These calculated values have been blurred a little, so none is exact

At the approximate HSE06 level, Li substituting for Ga with Ca on the Ga sublattice as its nearest neighbour in β-Ga2O3 shows a ε(-1/-2) measured down from the conduction band edge of 2.52 eV.